{"compound": "YSc7Sn4S16", "space_group": "Pmmm", "method": "ML-r2SCAN meta-GGA", "ε_s": 42.1}
{"compound": "Zn0.57Hf0.31Y0.12O1.37 glass", "method": "ML-r2SCAN with HSE06's shift", "remark": "a learned potential made the glass; this method failed a lab check", "estimated band gap energy by the Tauc method [eV]": 3.84}
{"compound": "Si9O3N10", "space_group": "P2_1/m", "method": "ML-r2SCAN meta-GGA", "r2SCAN-BTE orientationally averaged lattice thermal conductivity at 300 K in the isotopically pure limit [W/mK]": 63}
{"compound": "dicobalt diphosphate", "space_group": "P-1", "method": "ML-r2SCAN meta-GGA", "remark": "without LO-TO splitting", "ω_max(Γ) [cm⁻¹]": 1166}